Formula  Space group  Functional  ε(0)
BeZnSn2As4  C2221  ML-r2SCAN and r2SCAN+rVV10  14.6